Estimates, from a fitted model

Columns: ML-estimated fundamental gap [electron volts]; ML-estimated mean atomic volume [Å³]
Sb2Se1.4S1.6: 1.40, 25
K2Nd2ErIn3Se10: 2.04, 29
Cs2Cd3S4: 3.18, 29
Rb0.2K0.8InTe2O6: 3.98, 16.4
Cs2Yb2Sn3S10: 1.89, 28
BaSiAg2S4: 2.40, 23
LiIn3Mo3Cl13Br3: 2.89, 28
Fe2GeO1.56Se2.44: 1.49, 19.3
Pr4NCl3O3: 4.02, 19.2
Ge0.48Pb0.52Se: 0.79, 26
Nb0.5V0.5Cu3Se4: 1.54, 22
InO6Ta0.1Sb0.9Sr2: 4.07, 13.3
PtS0.12Se1.88: 0.92, 20
Nd2AlCuSe5: 1.82, 23
KCeSiSe4: 2.32, 29
Sr6V6Pb2O23: 2.85, 14.6
Ti1.9Zr0.1O3: 0.31, 10.6
rhombohedral NaYO3 [R-3]: 4.46, 13.5
Co5GeB2O10: 3.13, 10.1
DySCl: 3.53, 25
Ag0.92Rb0.08Cl: 3.06, 23
B5As3: 1.98, 12.5
KNb0.86Ta0.14O3: 3.23, 13.3
Eu3PH10I: 2.17, 14.2
Mg1.84Zn0.16Si: 0.86, 21
Li2Si0.2Ge0.8PbS4: 2.47, 21
Ti0.8Fe0.2O2: 2.33, 11.0
AgSbCaO3: 2.82, 16.0
YbSBr: 2.66, 27
KInTiS4: 1.90, 26
ZnCd2S3: 2.72, 23
K2In8Se13: 2.02, 29